| Formula | Method | Remark | Elastic modulus (E) [GPa] |
|---|---|---|---|
| melt-quenched amorphous Si0.67Ca0.21La0.12O1.73 | ML-r2SCAN+rVV10 | a learned potential made the glass | 69 |
| melt-quenched amorphous P9S9Se82 | ML-r2SCAN+rVV10 | a learned potential made the glass | 12.0 |
| amorphous Zr60Al40 oxynitride with 44% N | ML-r2SCAN+rVV10 | a learned potential made the glass | 155 |
| melt-quenched amorphous Si0.68Mg0.22B0.1OxNy (N/(N+O) = 0.45) | ML-r2SCAN+rVV10 | a learned potential made the glass | 138 |
| a-B12Ni64W24 | ML-DFT (r2SCAN) | a learned potential made the glass; the modulus is about 15% above a fully relaxed glass's | 166 |
| melt-quenched amorphous Sb3Se61Si36 | ML-r2SCAN+rVV10 | a learned potential made the glass | 16.0 |
| melt-quenched amorphous Ca0.61Sc0.21Mg0.18O1.105 | ML-r2SCAN+rVV10 | a learned potential made the glass | 86 |
| melt-quenched amorphous Zn0.6Ge0.21W0.19O1.59 | ML-r2SCAN+rVV10 | a learned potential made the glass | 68 |